Q: What does ML-DFT-r2SCAN give for Al2 Ga1 In2 Se7 Si1 (Pc, no. 7)?
A: The hole effective mass along [001] is 1.67 mₑ.

Q: What does ML-DFT-r2SCAN give for In1 O4 Pa1 (I4<sub>1</sub>md, no. 109)?
A: The hole effective mass along [001] is 2.44 mₑ.

Q: What does ML-DFT-r2SCAN give for O6 Sc2 Sn1 Zr1 (R3, no. 146)?
A: The hole effective mass along [001] is 2.59 mₑ.

Task: estimate the ML-r2SCAN+rVV10 result for Cs1 Mg2 Na1 Sb2 (P4mm, no. 99).
Answer: hole effective mass along [001] 7.1 mₑ

Task: estimate the ML-r2SCAN+U result for NaUTiO5 (C2/c).
Answer: hole effective mass along [001] 32 mₑ

Q: What does ML-r2SCAN+rVV10 give for Ba3 In1 P3 (Cmce, no. 64)?
A: The hole effective mass along [001] is 0.88 mₑ.

Q: What does ML-DFT-r2SCAN give for Ca1 Hf1 Se6 Y2 (Cmcm, no. 63)?
A: The hole effective mass along [001] is 0.42 mₑ.

Q: What does ML-r2SCAN+rVV10 give for Ag2 Cl3 Rb1 (Immm, no. 71)?
A: The hole effective mass along [001] is 2.05 mₑ.

Q: What does ML-DFT-r2SCAN give for Li2 S4 Si1 Sr1 (I-42m, no. 121)?
A: The hole effective mass along [001] is 1.34 mₑ.

Task: estimate the ML-r2SCAN+U result for LiFeCuPH2O8 (P-1).
Answer: hole effective mass along [001] 6.2 mₑ

Q: What does ML-DFT-r2SCAN give for Ag2 La2 O2 Se1 Te1 (P4mm, no. 99)?
A: The hole effective mass along [001] is 2.15 mₑ.

Task: estimate the ML-r2SCAN+U result for Ca2CrHfO5 (P1).
Answer: hole effective mass along [001] 3.5 mₑ

Task: estimate the ML-DFT-r2SCAN result for Ba1 F6 Na2 (Cmcm, no. 63).
Answer: hole effective mass along [001] 6.6 mₑ

Q: What does ML-r2SCAN+rVV10 give for Ni1 Rb2 S4 Te2 (Fmmm, no. 69)?
A: The hole effective mass along [001] is 2.45 mₑ.

Task: estimate the ML-r2SCAN+rVV10 result for I1 Se1 Tl1 (P4/nmm, no. 129).
Answer: hole effective mass along [001] 1.02 mₑ

Q: What does ML-DFT-r2SCAN give for Ag1 F6 Hf1 Rb1 (P-31c, no. 163)?
A: The hole effective mass along [001] is 34 mₑ.

Task: estimate the ML-r2SCAN+rVV10 result for Ge2 Na3 Pa1 Se6 (C2/m, no. 12).
Answer: hole effective mass along [001] 1.56 mₑ

Q: What does ML-DFT-r2SCAN give for Lu2 S4 Sr1 (Pnma, no. 62)?
A: The hole effective mass along [001] is 1.30 mₑ.

Q: What does ML-DFT-r2SCAN give for C1 Sn1 (R3m, no. 160)?
A: The hole effective mass along [001] is 0.79 mₑ.

Task: estimate the ML-DFT-r2SCAN result for GeSBrCl (Pna21).
Answer: hole effective mass along [001] 7.9 mₑ

Q: What does ML-r2SCAN+rVV10 give for Cs2CeGdS4 (P21/c)?
A: The hole effective mass along [001] is 34 mₑ.

Q: What does ML-DFT-r2SCAN give for Cl2 F12 Pb7 (P-6, no. 174)?
A: The hole effective mass along [001] is 3.7 mₑ.

Task: estimate the ML-r2SCAN+rVV10 result for Cl10 K4 Mg3 (Pca2<sub>1</sub>, no. 29).
Answer: hole effective mass along [001] 10.4 mₑ

Q: What does ML-r2SCAN+rVV10 give for Be2 Cd7 Se8 Te1 (Pmmn, no. 59)?
A: The hole effective mass along [001] is 2.14 mₑ.